ML-hybrid DFT (HSE06) gives N on S's site in Cu2CdSiSeS3 [Cm] (remark: further charges may be stable) a transition level above valence band (0/-1) of 0.59 eV.
ML-DD-RSH-CAM gives Co on Mg's site in Mg2Mo3O8 [P63mc] (remark: further charges may be stable) a transition level above valence band (0/-1) of 3.40 eV.
ML-r²SCAN with HSE06 band edges gives substitutional I on the P site in ZnLaPO [P4/nmm, #129] (remark: further charges may be stable) a transition level above valence band (0/-1) of 1.76 eV.
ML-r²SCAN with HSE06 band edges predicts that Nb on Ta's site in SrLaMgTaO6 [Pc] (remark: further charges may be stable) has a transition level above valence band (0/-1) of 4.80 eV.
ML-hybrid DFT (HSE06) gives antisite Cr on the Sr sublattice in scheelite-type CrSrO4 (remark: further charges may be stable) a transition level above valence band (0/-1) of 3.51 eV.
ML-hybrid DFT (HSE06) gives Sn on Ca's site in CaTiTeO6 [P312] (remark: further charges may be stable) a transition level above valence band (0/-1) of 4.03 eV.
ML-hybrid DFT (HSE06) gives Ge vacancy in MgGe2O5 [Cmcm] (remark: further charges may be stable) a transition level above valence band (0/-1) of 2.34 eV.
ML-r²SCAN with HSE06 band edges gives Zn on Dy's site in Dy2ZnTe4 [Pnma] (remark: further charges may be stable; 4f levels left out) a transition level above valence band (0/-1) of 0.11 eV.